ML estimates.

monoclinic barium orthotitanate (010)/tetragonal potassium tetrachloroplatinate (001), fit 2 by ML-r2SCAN+rVV10 (remark: this method failed a lab check) -> work of separation per unit area 0.55 J/m2
F-43m GaN(100) on I4/mmm TiAl3(001) by ML-r2SCAN+rVV10 (remark: this method failed a lab check) -> work of separation per unit area 4.99 J/m2